Predictions of a model fitted to DFT for known or invented materials (not simulated directly)

- La1 O3 Y1 in Pnma: ML-DFT-r2SCAN net magnetic moment 0.000 μB per atom
- Sc2O2S in P21/m: ML-r2SCAN+rVV10 net magnetic moment 0.000 μB per atom
- Sr1 Y63 in Fm-3m: ML-DFT-r2SCAN net magnetic moment 0.001 μB per atom
- Cr2 O4 Ti1 in I41/amd: ML-r2SCAN+U net magnetic moment 0.000 μB per atom
- Co1 F4 Na1 in C2/m: ML-r2SCAN+U net magnetic moment 0.000 μB per atom
- Mg4 Ni5 Zn1 in P4/mmm: ML-DFT-r2SCAN net magnetic moment 0.001 μB per atom
- O4 Re1 Sb1 in Cmcm: ML-DFT-r2SCAN net magnetic moment 0.000 μB per atom
- N6 Na3 Np2 P1 in P-1: ML-DFT-r2SCAN net magnetic moment 0.220 μB per atom
- Ti2Ni3Pt in P4/mmm: ML-DFT-r2SCAN net magnetic moment 0.001 μB per atom
- UCuSe2 in I4/mmm: ML-DFT-r2SCAN net magnetic moment 0.668 μB per atom
- VSi4Ge6 in Cm: ML-DFT-r2SCAN net magnetic moment 0.001 μB per atom
- As2 Ca1 Cu1 Fe1 in Pm: ML-DFT-r2SCAN net magnetic moment 0.000 μB per atom
- Ba1 Mn2 S5 Y1 in P4/mmm: ML-DFT-r2SCAN net magnetic moment 0.000 μB per atom
- Fe1 Ge1 Ta2 in P42/mnm: ML-DFT-r2SCAN net magnetic moment 0.001 μB per atom
- Al1 Mg1 in P-1: ML-DFT-PBEsol net magnetic moment 0.000 μB per atom
- Cu2Be11Te12 in P3m1: ML-DFT-r2SCAN net magnetic moment 0.000 μB per atom